This document contains no calculations or measurements, only machine-learned estimates of what each named method would give. Some random noise has been added.

With the ML-predicted DFT-HSE06 functional, the E_bind (energy released on pairing) for neutral defects for Te on N's site next to interstitial Cr in wurtzite GaN (P63mc) works out to 0.15 eV.
[ML-predicted DFT-r2SCAN] The segregation energy (best interface site versus semiconductor bulk, negative values favour pile-up) for a single boron interstitial located at the silicon(111)/YGa2 boundary (remark: an idealized interface) is -3.2 eV.
The short answer is that the ML-predicted DFT-HSE06 binding energy of the complex (positive means attraction) for neutral defects for a Cu–Hf defect pair (CuGe–HfGe) in Ge is 1.1 eV.
Here the relaxed film-substrate work of separation for a film of tungsten(110) on orthorhombic perovskite-structured yttrium orthoaluminate (010) with sulfur at 2.7 atoms per nm² at the interface (remark: this method failed a lab check: a work of adhesion's change between two substrates) is given by ML-predicted r2SCAN+rVV10 as 2.1 J/m^2.
For interstitial lithium at an interface site in the Sc2Pt/silicon(111) stack (remark: an idealized interface), the ML-predicted DFT-r2SCAN minimum segregation energy (interface minus semiconductor interior, at the most favourable site) is -0.3 eV.
At the ML-predicted DFT-r2SCAN level, the segregation energy per dopant atom for an interface between ScPt3 (relaxed from COD 1523300) and silicon(100) containing one aluminum atom in place of a host Si atom (remark: an idealized interface) is -1.80 eV.
For the nickel germanide (MnP type)/SiGe(100) heterointerface hosting the magnesium-on-Si substitution (remark: an idealized interface), the segregation energy (best interface site versus semiconductor bulk, negative values favour pile-up) at the ML-predicted DFT-r2SCAN level of theory is -1.6 eV.
